{"formula": "ruthenium containing dissolved bromine at 600 kelvin", "xc": "ML-r2SCAN", "free energy of segregation to grain boundaries [eV]": -1.58}
{"formula": "Cr in Co at 450 K", "xc": "ML-r2SCAN", "free energy of segregation to grain boundaries [eV]": -0.21}
{"formula": "platinum containing dissolved iodine at 600 kelvin", "xc": "ML-r2SCAN", "free energy of segregation to grain boundaries [eV]": -1.03}
{"formula": "aluminum containing dissolved phosphorus at 500 kelvin", "xc": "ML-r2SCAN", "free energy of segregation to grain boundaries [eV]": -0.60}